Estimated by a model fitted to DFT

## beta-Si3N4, complex of a Fe atom occupying a Si site and a Si interstitial
ML-HSE06 results
binding energy (positive if they attract) (Fe_Si(-1) + Si_i(0) → Fe_Si–Si_i(-1)): 2.27 eV

## diamond-cubic Ge [Fd-3m], H_i-K_i complex
ML-estimated HSE06 results
binding energy with the Fermi level at mid-gap: 0.67 eV